| formula | functional | remark | result |
|---|---|---|---|
| Pm-3m FeCo(110) on Pca21 HfO2(100), fit 4 | ML-r²SCAN+rVV10 with HSE06 band edges | this method failed a lab check | electron barrier 1.89 eV |
| amorphous Ta14S5In6Se75 | ML-r²SCAN+rVV10 | a learned potential made the glass | density 5.25 g/cm³ |